Machine-learning estimates, not calculations

surrogate HSE06 gives the Te_O substitutional defect and a single Sn atom replacing Hf side by side in polar orthorhombic HfO2 a binding energy (positive if they attract) (Sn_Hf(0) + Te_O(0) → Sn_Hf–Te_O(0)) of 0.72 eV.

ML-predicted HSE06 gives N at an interstitial site and a single K interstitial side by side in 4H-SiC (remark: shallow levels aren't counted) a ε(+1/0) measured down from the conduction band edge of 1.85 eV.

surrogate HSE06 gives substitutional W on the Zr site adjacent to Cl at a site normally held by O in monoclinic ZrO2 (P21/c) a binding energy of the complex formed via Cl_O(+1) + W_Zr(+1) → Cl_O–W_Zr(+2) of 0.03 eV.

ML-HSE06 gives substitutional Na on the Ga site immediately neighbouring the Mn-on-Ga substitution in wurtzite GaN a E_B (neutral) of 1.83 eV.

estimated HSE06 gives Fe on Al's site next to Fe on Al's site in wurtzite AlN (remark: shallow levels aren't counted) a ε(+1/0) above the valence band maximum of 0.33 eV.

surrogate HSE06 predicts that one F atom in place of a host O atom paired with Be substituting for La at nearest-neighbour distance in hexagonal La2O3 has a binding energy (positive if they attract) (Be_La(+1) + F_O(+1) → Be_La–F_O(+2)) of 0.37 eV.